## InB6BrCl16 (P21212)
ML-r2SCAN+rVV10 results
formation energy: -1.0 eV/atom

## β-W, dilute Al impurity
ML-r2SCAN meta-GGA results
heat of solution from its element: 0.0 eV